Estimated by a model fitted to DFT

At the estimated HSE06 level, a Re–Ga defect pair (ReGe–GaSi) in zinc-blende SiGe (ordered alloy) (remark: shallow levels aren't counted) shows a (2+/+) charge transition level above the VBM of 0.47 eV.

At the estimated HSE06 level, a Sr–Sr defect pair (SrGa–SrGa) in InGaZnO₄ (indium gallium zinc oxide) (P2/m) (ordered alloy) (remark: shallow levels aren't counted) shows a (+/0) charge transition level above the VBM of 0.58 eV.

According to ML-HSE06, a Cu–Fe defect pair (Cuᵢ–Fe(Ti)) in tetragonal strontium titanium trioxide (remark: shallow levels aren't counted) has a (4+/3+) charge transition level above the VBM of 0.33 eV.

At the ML-HSE06 level, a Be–Ag defect pair (Beᵢ–Ag(Ge)) in alpha-quartz germanium(IV) oxide (remark: shallow levels aren't counted) shows a (0/-) charge transition level above the VBM of 3.27 eV.

According to surrogate HSE06, a Co–W defect pair (Coᵢ–W(Hf)) in HfZrO₄ (hafnium zirconate) (Pc) (ordered alloy) (remark: shallow levels aren't counted) has a (-/2-) charge transition level above the VBM of 4.79 eV.

According to ML-predicted HSE06, a N–Sr defect pair (Nᵢ–Sr(Sc)) in cubic scandium sesquioxide (remark: shallow levels aren't counted) has a (3+/2+) charge transition level above the VBM of 0.07 eV.

According to ML-predicted HSE06, a Cl–Be defect pair (Clᵢ–Be(Si)) in 4H-carborundum (remark: shallow levels aren't counted) has a (+/0) charge transition level above the VBM of 0.34 eV.

At the ML-estimated HSE06 level, a pair made of the vanadium interstitial and an O-site vacancy in β-gallium sesquioxide (remark: shallow levels aren't counted) shows a (4+/2+) charge transition level above the VBM of 2.07 eV.

According to ML-estimated HSE06, a Sn–Ca defect pair (SnZr–CaZr) in monoclinic zirconium(IV) oxide (remark: shallow levels aren't counted) has a (0/2-) charge transition level above the VBM of 1.38 eV.

According to ML-estimated HSE06, Mg on Zn's site next to interstitial H in ZnTe (F-43m) (remark: shallow levels aren't counted) has a (+/-) charge transition level above the VBM of 1.15 eV.

According to estimated HSE06, a Cl–S defect pair (Clᵢ–S(O)) in anatase titanium(IV) oxide (I4₁/amd) (remark: shallow levels aren't counted) has a (3+/+) charge transition level above the VBM of 2.13 eV.

At the ML-predicted HSE06 level, a Co–Hf defect pair (Coᵢ–Hf(B)) in cubic boron nitride (remark: shallow levels aren't counted) shows a (-/2-) charge transition level above the VBM of 5.65 eV.

At the ML-HSE06 level, a pair made of the vanadium interstitial and As on the S site in molybdenite (moly disulfide) (P6₃/mmc) (remark: shallow levels aren't counted) shows a (+/0) charge transition level above the VBM of 1.2 eV.

At the ML-predicted HSE06 level, a N–Te defect pair (Nᵢ–Te(O)) in MgO (magnesium monoxide) (Fm3̄m) (remark: shallow levels aren't counted) shows a (5+/4+) charge transition level above the VBM of 0.17 eV.

According to estimated HSE06, Sn on Al's site next to interstitial H in α-Al2O3 (R-3c) (remark: shallow levels aren't counted) has a (-/2-) charge transition level above the VBM of 6.6 eV.

At the ML-HSE06 level, La on Ga's site next to interstitial Ga in CuAu-I ordered InGaAs2 (P-4m2) (an ordered alloy) (remark: shallow levels aren't counted) shows a (3+/+) charge transition level above the VBM of 0.26 eV.